Machine-learning estimates, not calculations

formula  method  work per unit area to separate the interface into two free surfaces [J m⁻²]
Cmcm CaAg(001) on P63/mmc Nd(0001)  ML-r2SCAN+rVV10  1.45